* Ti₄AgGaC₂ in P6₃/mmc, (112̄0) facet: ML-RPBE ΔE_Cl (RPBE) -2.5 eV
* Zn₂Cu₄Mo₃O₁₅ in Pbca, (010) facet: ML-DFT-r2SCAN surface energy 0.6 J m-2
* CsRb₂TeS₂ in P1̄: ML-DFT-HSE06 high-frequency relative permittivity 3.5
* GdIn₂MoO₈ in Cmmm: ML-DFT-r2SCAN effective mass (holes) 2.1 m0
* La₄TaN₅ in I4/m, neutral nitrogen vacancy, nitrogen-rich environment: ML-DFT-r2SCAN formation energy E_f 3.4 eV
* Y3MgZn in Cmcm: ML-DFT-r2SCAN estimated energy gap 0.0 eV
* PdCoO₂/3C-SiC (001): ML-DFT-r2SCAN γ_int -2.8 J m-2
* glassy Si₀.₈₂La₀.₁₈OxNy (N/(N+O) = 0.22): ML-DFT-r2SCAN (remark: a learned potential made the glass) static relative permittivity 8